Values estimated by a neural network for known or invented materials (not simulated directly):

[ML-r2SCAN] mullite-type Bi₂Fe₄O₉, (021)-oriented surface, from the bulk band edges: E_vac − E_VBM = 5.75 eV
[ML-r2SCAN] AlAs7 (P213), (110) surface, from the bulk band edges: E_vac − E_VBM = 5.27 eV